Predictions of a model fitted to DFT.

## CuSn4Pb2Se10 (Pmmm, No. 47)
ML-r2SCAN+rVV10 results
energy of the lowest plasmon mode: 13 eV

## LaZnGa6 (P4/mmm, No. 123)
ML-r²SCAN results
absorptive part of the interband relative permittivity at 2 eV: 28